ML-r²SCAN predicts that TiLaGaAl in Pmmm has an opaque-surface solar absorptance α$_{sol}$ of 42.1 %. ML-r²SCAN gives ScCoC2 in R-3m a stiffness coefficient c$_{44}$ of 120.2 GPa. ML-r²SCAN gives H$_2$ZrZn in Fm$\bar{3}$m an optical absorption per unit volume of a small spherical particle in water between 700 and 1350 nm of 5.10 μm²/μm³. ML-r²SCAN gives LaPdGe2 in Cmcm an ε″(633 nm) of 15.8.